CuH8K4Zn3 in R-3
functional: ML-r2SCAN with spin–orbit coupling
conduction-band spin-splitting coefficient α: 0.0000 eV Å

ZrBr2Cl2 in P2/c
functional: ML-r2SCAN with spin–orbit coupling
conduction-band spin-splitting coefficient α: 0.0000 eV Å

Ge2O7SrZr in C2
functional: ML-r2SCAN with spin–orbit coupling
conduction-band spin-splitting coefficient α: 0.0697 eV Å

AsLa2O8Pa in P4/mmm
functional: ML-r2SCAN with spin–orbit coupling
conduction-band spin-splitting coefficient α: 0.0000 eV Å

O20Pt3Sm6Te4 in C2/c
functional: ML-r2SCAN with spin–orbit coupling
conduction-band spin-splitting coefficient α: 0.0000 eV Å

C6H6N2S in Cm
functional: ML-r2SCAN with spin–orbit coupling
conduction-band spin-splitting coefficient α: 0.0518 eV Å

SSe2Sr3 in Immm
functional: ML-r2SCAN with spin–orbit coupling
conduction-band spin-splitting coefficient α: 0.0000 eV Å

C5H6FNO5 in P-1
functional: ML-r2SCAN with spin–orbit coupling
conduction-band spin-splitting coefficient α: 0.0000 eV Å

F6MgRbSc in Imma
functional: ML-r2SCAN with spin–orbit coupling
conduction-band spin-splitting coefficient α: 0.0000 eV Å

Na3InBr6 in P21/c
functional: ML-r2SCAN with spin–orbit coupling
conduction-band spin-splitting coefficient α: 0.0000 eV Å

B23H14O3 in P-1
functional: ML-r2SCAN with spin–orbit coupling
conduction-band spin-splitting coefficient α: 0.0000 eV Å

C10H20I8O4 in P-1
functional: ML-r2SCAN with spin–orbit coupling
conduction-band spin-splitting coefficient α: 0.0000 eV Å

B7H6N2S3 in P2_1/c
functional: ML-r2SCAN with spin–orbit coupling
conduction-band spin-splitting coefficient α: 0.0000 eV Å

BiO6SbSi in P312
functional: ML-r2SCAN with spin–orbit coupling
conduction-band spin-splitting coefficient α: 0.4460 eV Å

CsKS in P4/nmm
functional: ML-r2SCAN with spin–orbit coupling
conduction-band spin-splitting coefficient α: 0.0000 eV Å

AgBr6K5 in C2/m
functional: ML-r2SCAN with spin–orbit coupling
conduction-band spin-splitting coefficient α: 0.0000 eV Å

AgMo2NaSe5 in Cmcm
functional: ML-r2SCAN with spin–orbit coupling
conduction-band spin-splitting coefficient α: 0.0000 eV Å

K3NaIn12Se20 in P312
functional: ML-r2SCAN with spin–orbit coupling
conduction-band spin-splitting coefficient α: 0.0836 eV Å

Ca6Hf2O12Zr in P-1
functional: ML-r2SCAN with spin–orbit coupling
conduction-band spin-splitting coefficient α: 0.0000 eV Å

Cs2SeCl6 in Fm-3m
functional: ML-r2SCAN with spin–orbit coupling
conduction-band spin-splitting coefficient α: 0.0000 eV Å

Bi4Cl24In3Y in P1
functional: ML-r2SCAN with spin–orbit coupling
conduction-band spin-splitting coefficient α: 0.3253 eV Å

O21Sb10Sn6 in P-1
functional: ML-r2SCAN with spin–orbit coupling
conduction-band spin-splitting coefficient α: 0.0000 eV Å

Ca8Ce7Mg2O28Rb14Te3 in P2/m
functional: ML-r2SCAN with spin–orbit coupling
conduction-band spin-splitting coefficient α: 0.0000 eV Å

O4ReTl in Pbcn
functional: ML-r2SCAN with spin–orbit coupling
conduction-band spin-splitting coefficient α: 0.0000 eV Å